Estimates for ideal, clean interfaces

Formula; Functional; Remark; Result
Mg(0001) on top of orthorhombic perovskite-structured LaScO3(010); ML-r²SCAN+rVV10; this method failed a lab check: a work of adhesion's change between two substrates; interfacial cleavage energy 1.45 J/m^2
Pnnm CaBr2(010) on I4/m Ba2CaWO6(110); ML-r²SCAN+rVV10; -; work of separation (WoS) 0.5 J/m^2
Be(0001) on ThO2(110) (fluorite structure); ML-r²SCAN+rVV10; this method failed a lab check: a work of adhesion's change between two substrates; interfacial cleavage energy 0.96 J/m^2
YOF(01-12) covered by Ni2In3(0001); ML-r²SCAN+rVV10; this method failed a lab check: work of separation; work of separation (WoS) 0.64 J/m^2
MgTe2O5(110) covered by GaSb(110); ML-r²SCAN+rVV10; -; work of separation (WoS) 0.54 J/m^2
P63/mmc Dy(10-11) on Pm-3m ErMg(110); ML-r²SCAN+rVV10; -; work of separation (WoS) 1.97 J/m^2
Pnma Cr3C2(001) on Fm-3m K2SiF6(111); ML-r²SCAN+rVV10; this method failed a lab check: work of separation; work of separation (WoS) 0.32 J/m^2
AgBr(111) covered by PbClF(001); ML-r²SCAN+rVV10; -; work of separation (WoS) 0.33 J/m^2
Hf(10-11) covered by RhTe(10-10); ML-r²SCAN+rVV10; -; work of separation (WoS) 3.47 J/m^2
Cmcm DyCl3(021) on F-43m ZnS(110); ML-r²SCAN+rVV10; -; work of separation (WoS) 0.26 J/m^2
InNbO4(010) covered by Cu(100); ML-r²SCAN+rVV10; this method failed a lab check: work of separation; work of separation (WoS) 1.34 J/m^2
Ba2ZnO3(001) covered by MgAl2O4(100); ML-r²SCAN+rVV10; -; work of separation (WoS) 2.14 J/m^2
Co2AlSi2(0001) covered by Pt(110); ML-r²SCAN+rVV10; -; work of separation (WoS) 4.54 J/m^2
CuInS2(110) covered by Ag(111); ML-r²SCAN+rVV10; this method failed a lab check: work of separation; work of separation (WoS) 1.07 J/m^2
P63/mmc Ti3Al(0001) on Pm-3m KMgH3(110); ML-r²SCAN+rVV10; this method failed a lab check: work of separation; work of separation (WoS) 1.97 J/m^2
Pm-3n V3Sb(110) on Fm-3m Co(111); ML-r²SCAN+rVV10; -; work of separation (WoS) 4.69 J/m^2
Ta(110) on top of lithium metasilicate-structured Li2SiO3(100); ML-r²SCAN+rVV10; this method failed a lab check: a work of adhesion's change between two substrates; interfacial cleavage energy 0.81 J/m^2
Ag(111) covered by YB12(111); ML-r²SCAN+rVV10; -; work of separation (WoS) 2.28 J/m^2
Cu2ZnSiS4(110) covered by ThSiO4(110); ML-r²SCAN+rVV10; -; work of separation (WoS) 0.68 J/m^2
TiRu(110) covered by TaN(11-20) [P-62m]; ML-r²SCAN+rVV10; -; work of separation (WoS) 3.9 J/m^2
Pm-3m HfIr3(110) on Fd-3m Bi2Sn2O7(110); ML-r²SCAN+rVV10; this method failed a lab check: work of separation; work of separation (WoS) 3.09 J/m^2
P-3m1 TiSe2(0001) on P42/mnm IrO2(100); ML-r²SCAN+rVV10; -; work of separation (WoS) 0.47 J/m^2
PbSe(110) covered by LiF(100); ML-r²SCAN+rVV10; -; work of separation (WoS) 0.3 J/m^2
F-43m GaSb(110) on I-42d CuAlTe2(110); ML-r²SCAN+rVV10; -; work of separation (WoS) 1.13 J/m^2
Nb4O5(201) covered by Mo3Si(111); ML-r²SCAN+rVV10; -; work of separation (WoS) 3 J/m^2
Pd4S(001) covered by Be(10-10); ML-r²SCAN+rVV10; -; work of separation (WoS) 4.44 J/m^2
GeAsSe(001) covered by TaMoN(001); ML-r²SCAN+rVV10; this method failed a lab check: work of separation; work of separation (WoS) 0.83 J/m^2
Cs2PtC2(11-20) covered by GeAsSe(001); ML-r²SCAN+rVV10; -; work of separation (WoS) 0.57 J/m^2
BAs(100) covered by Mo3Si(100); ML-r²SCAN+rVV10; this method failed a lab check: work of separation; work of separation (WoS) 3.23 J/m^2
Ba4As2O(001) covered by ferroelectric orthorhombic HfO2(100); ML-r²SCAN+rVV10; -; work of separation (WoS) 1.13 J/m^2
bcc W(111) covered by Cu3Al(100); ML-r²SCAN+rVV10; -; work of separation (WoS) 3.78 J/m^2
Pd(111) covered by LaZn(100); ML-r²SCAN+rVV10; -; work of separation (WoS) 4.12 J/m^2